bilayer TaPtTe5
functional: ML-r²SCAN+rVV10
remark: this method failed a lab check
work of separation: 0.35 J/m²

bilayer PbSn₂Te₄
functional: ML-r²SCAN+rVV10
remark: this method failed a lab check
work of separation: 0.35 J/m²

bilayer ThSe2I2
functional: ML-r²SCAN+rVV10
remark: this method failed a lab check
work of separation: 0.21 J/m²

bilayer CrGeTe₃
functional: ML-r²SCAN+rVV10
remark: this method failed a lab check
work of separation: 0.29 J/m²

bilayer NbCoTe4
functional: ML-r²SCAN+rVV10
remark: this method failed a lab check
work of separation: 0.36 J/m²

bilayer SnSe
functional: ML-r²SCAN+rVV10
remark: this method failed a lab check
work of separation: 0.49 J/m²

bilayer ScAsS₄
functional: ML-r²SCAN+rVV10
remark: this method failed a lab check
work of separation: 0.24 J/m²

bilayer RuPtO₄
functional: ML-r²SCAN+rVV10
remark: this method failed a lab check
work of separation: 0.47 J/m²

bilayer Sn₂AgSe₄
functional: ML-r²SCAN+rVV10
remark: this method failed a lab check
work of separation: 0.36 J/m²

bilayer ZnGaSe₃
functional: ML-r²SCAN+rVV10
remark: this method failed a lab check
work of separation: 0.29 J/m²

bilayer NbNi₂Te₃
functional: ML-r²SCAN+rVV10
remark: this method failed a lab check
work of separation: 0.36 J/m²

bilayer PtC₄N₂H₈O₄
functional: ML-r²SCAN+rVV10
remark: this method failed a lab check
work of separation: 0.40 J/m²

bilayer TaTe₂
functional: ML-r²SCAN+rVV10
remark: this method failed a lab check
work of separation: 0.41 J/m²

bilayer Nb₂AgS₄
functional: ML-r²SCAN+rVV10
remark: this method failed a lab check
work of separation: 0.41 J/m²

bilayer HfNbS₄
functional: ML-r²SCAN+rVV10
remark: this method failed a lab check
work of separation: 0.33 J/m²

bilayer PtZnTeO6
functional: ML-r²SCAN+rVV10
remark: this method failed a lab check
work of separation: 0.47 J/m²

bilayer YPS4
functional: ML-r²SCAN+rVV10
remark: this method failed a lab check
work of separation: 0.22 J/m²

bilayer Tl₂Te₅
functional: ML-r²SCAN+rVV10
remark: this method failed a lab check
work of separation: 0.37 J/m²

bilayer Y₃Se₄
functional: ML-r²SCAN+rVV10
remark: this method failed a lab check
work of separation: 0.29 J/m²

bilayer PSO₄(OH)
functional: ML-r²SCAN+rVV10
remark: this method failed a lab check
work of separation: 0.24 J/m²

bilayer Bi₂TeS₂
functional: ML-r²SCAN+rVV10
remark: this method failed a lab check
work of separation: 0.28 J/m²

bilayer ZrNI
functional: ML-r²SCAN+rVV10
remark: this method failed a lab check
work of separation: 0.26 J/m²

bilayer GeSe₂
functional: ML-r²SCAN+rVV10
remark: this method failed a lab check
work of separation: 0.26 J/m²

bilayer AlSnSe
functional: ML-r²SCAN+rVV10
remark: this method failed a lab check
work of separation: 0.26 J/m²

bilayer Zr₂PTe₂
functional: ML-r²SCAN+rVV10
remark: this method failed a lab check
work of separation: 0.36 J/m²

bilayer La₂TeBr₂
functional: ML-r²SCAN+rVV10
remark: this method failed a lab check
work of separation: 0.21 J/m²

bilayer ZrTe₂
functional: ML-r²SCAN+rVV10
remark: this method failed a lab check
work of separation: 0.32 J/m²

bilayer NbRuTe₄
functional: ML-r²SCAN+rVV10
remark: this method failed a lab check
work of separation: 0.37 J/m²

bilayer PtI₂
functional: ML-r²SCAN+rVV10
remark: this method failed a lab check
work of separation: 0.31 J/m²

bilayer NaRe2O4F7
functional: ML-r²SCAN+rVV10
remark: this method failed a lab check
work of separation: 0.29 J/m²

bilayer YS₃
functional: ML-r²SCAN+rVV10
remark: this method failed a lab check
work of separation: 0.33 J/m²

bilayer PbI₄O₁₂
functional: ML-r²SCAN+rVV10
remark: this method failed a lab check
work of separation: 0.69 J/m²